Throughout this document, values are a machine-learned model's estimates of what the named functional would produce, not calculations or measurements. Some random noise has been added.

For the a-Y0.8Al0.2O1.5/Si(001) heterointerface hosting an extra Cr atom between lattice sites (remark: an idealized interface; a learned potential made the glass), the interface segregation energy (lowest-energy interface site minus semiconductor bulk site) expected from ML-predicted r²SCAN is about 0.1 eV.
Based on ML-predicted HSE06, the binding energy (positive if they attract) (between neutral defects) for a C interstitial neighboring an Au interstitial in HZO (HfZrO4) (#7, ordered arrangement of the alloy atoms) is estimated at about 1.5 eV.
The value we adopt for the ML-predicted r²SCAN dopant segregation energy (positive if the dopant prefers the semiconductor interior to every interface site) of a single Ti interstitial at the buried interface of Re (hcp)-covered Si(111) (remark: an idealized interface) is -1.01 eV.
For the Cl–vacancy complex (Cl_i–Vac_As) in cubic GaAs, we find the ML-predicted HSE06 Eb (isolated defects minus complex) for neutral defects to be about 4.77 eV.
If ML-predicted HSE06 is used for the dopant-decorated vacancy In4V in Ge (germanium) with the H interstitial attached, the resulting interstitial binding energy (relative to the existing neutral cluster and a distant neutral interstitial, positive if bound) is about 1.7 eV.
Turning to vanadium at an interstitial site adjacent to an Y-on-Zr substitution in baddeleyite (zirconium dioxide), the ML-predicted HSE06 binding energy (positive if they attract) (between neutral defects) amounts to about 5.0 eV.
Entry for iron at an interstitial site neighboring lithium at an interstitial site in Si-I: ML-predicted HSE06 E_bind (neutral defects, positive means attraction) = about 1.0 eV.
Modelling substitutional B on the Si site in the interfacial region of W5Si3 (W5Si3 type)/Si(111) (remark: an idealized interface) with ML-predicted r²SCAN, one finds that the best-site segregation energy is about -0.9 eV.
Modelling Te at a site normally held by Si at an interface site in the Ni5Ga3 (relaxed from COD 1523251)/Si(111) stack (remark: an idealized interface) with ML-predicted r²SCAN, one finds that the minimum segregation energy (interface minus semiconductor interior, at the most favourable site) is -1.3 eV.
Based on ML-predicted r²SCAN+rVV10, the work of separation for the NiAl(110)/HfN(001) (rock salt structure) stack with S at an areal density of 3.3 nm^-2 between the layers (remark: this method has passed no lab check, and failed one on pairs that react) is estimated at 1.8 J/m2.
Note that the ML-predicted HSE06 binding energy (positive if they attract) (between neutral defects) for Cr on Si's site next to interstitial Ni in zinc-blende SiGe (F-43m, an ordered alloy) is 1.8 eV.
We report the ML-predicted HSE06 association energy (> 0 is attractive) for neutral pair from neutral constituents for the complex formed by a substitutional Sc impurity and a substitutional Li impurity (ScSi–LiSi) in silicon-I as about 3.4 eV.
Estimated pair binding energy for neutral pair from neutral constituents (energy cost of separating the pair) for a nearest-neighbor Co$_\text{Si}$–Ga$_\text{Si}$ pair in diamond cubic Si (Fd-3m) (ML-predicted HSE06): 0.7 eV.
According to ML-predicted HSE06, the binding energy (neutral pair relative to its separate neutral parts, positive if bound) for a defect pair in monolayer WSe2 with the Al adatom next to an extra Mn atom on the monolayer equals 2.5 eV.
Our ML-predicted r²SCAN estimate of the work of adhesion (energy per area to part the interface into relaxed surfaces, leaving the impurity where the energy is lower) for a film of Ni(001) on TiO2-terminated SrTiO3(001) (cubic perovskite structure) with 0.69 ML of S at the interface (remark: not checked against measurements) is 0.0 J/m2.
The ML-predicted HSE06 prediction for the defect-pair binding energy (all species neutral, positive for attraction) of substitutional Sb on the Se site paired with substitutional Y on the Mo site at nearest-neighbour distance in monolayer MoSe2 is 0.7 eV.
The ML-predicted r²SCAN result for the bulk-to-interface segregation energy of NiB (relaxed from COD 9008947) on Si(110) with a substitutional N atom at the interface (remark: an idealized interface) is -2.78 eV.
